| compound | method | remark | interfacial work of separation [J/m^2] |
|---|---|---|---|
| R-3m RbLuSe2(10-14) on Fm-3m Cu(110), fit 4 | ML-r2SCAN+rVV10 | this method failed a lab check | 1.19 |
| cubic GeTe(100) on a tetragonal BaCu2O2(001) substrate | ML-r2SCAN+rVV10 | this method failed a lab check | 1.02 |
| cubic BaSe(100) on a monoclinic PrCuS2(001) substrate | ML-r2SCAN+rVV10 | this method failed a lab check | 0.62 |
| Pnma AlO2H(100) on P63/mmc InSe(0001) | ML-r2SCAN+rVV10 | this method failed a lab check | 0.29 |
| rhombohedral KLaO2(10-14) on a face-centered cubic Au(110) substrate | ML-r2SCAN+rVV10 | this method failed a lab check | 1.06 |
| 3C-Ag(111) on a trigonal CaMg2Sb2(0001) substrate | ML-r2SCAN+rVV10 | this method failed a lab check | 1.15 |
| orthorhombic TiSi(210) on a cubic Cu3Au(100) substrate | ML-r2SCAN+rVV10 | this method failed a lab check | 3.11 |
| tetragonal TiSb2(112) on an orthorhombic Cu2GeTe3(010) substrate | ML-r2SCAN+rVV10 | this method failed a lab check | 0.87 |
| rhombohedral NaScO2(0001) on an orthorhombic CuSe2(010) substrate | ML-r2SCAN+rVV10 | this method failed a lab check | 0.54 |
| face-centered cubic Rh(110) on a cubic Bi2Sn2O7(110) substrate | ML-r2SCAN+rVV10 | this method failed a lab check | 1.52 |
| grossite CaAl4O7(100) on an apatite Ca5P3O12F(11-20) substrate | ML-r2SCAN+rVV10 | this method failed a lab check | 1.17 |
| tetragonal ZnGa2Se4(100) on a NaCl-type TbAs(100) substrate | ML-r2SCAN+rVV10 | this method failed a lab check | 0.39 |
| orthorhombic YF3(010) on a hexagonal MoS2(0001) substrate | ML-r2SCAN+rVV10 | this method failed a lab check | 0.28 |
| cubic InSb(110) on a rhombohedral YOF(0001) substrate | ML-r2SCAN+rVV10 | this method failed a lab check | 0.26 |
| tetragonal AgInSe2(103) on a rhombohedral Bi2Te3(0001) substrate | ML-r2SCAN+rVV10 | this method failed a lab check | 0.29 |
| orthorhombic Al4CO4(110) on a tetragonal MgF2(101) substrate, coincidence cell 2 | ML-r2SCAN+rVV10 | this method failed a lab check | 1.20 |
| I-42d CuGaS2(101) on Fm-3m RbF(100), fit 2 | ML-r2SCAN+rVV10 | this method failed a lab check | 0.28 |
| hexagonal MoTe2(0001) on a cubic BaSnO3(110) substrate | ML-r2SCAN+rVV10 | this method failed a lab check | 0.37 |
| tetragonal CaHI(001) on a tetragonal LaOCl(001) substrate | ML-r2SCAN+rVV10 | this method failed a lab check | 0.28 |
| I41/amd TaBO4(100) on P63/mmc MoSe2(0001) | ML-r2SCAN+rVV10 | this method failed a lab check | 0.36 |
| cubic CdF2(111) on a CaF2-type NiSi2(111) substrate | ML-r2SCAN+rVV10 | this method failed a lab check | 1.16 |
| hexagonal Cd(0001) on a trigonal Co2AlSi2(0001) substrate | ML-r2SCAN+rVV10 | this method failed a lab check | 1.48 |
| trigonal BaSb2O6(10-11) on a cubic Si(111) substrate, coincidence cell 2 | ML-r2SCAN+rVV10 | this method failed a lab check | 2.43 |
| P41212 TeO2(100) on Fm-3m LaH2(111) | ML-r2SCAN+rVV10 | this method failed a lab check | 2.65 |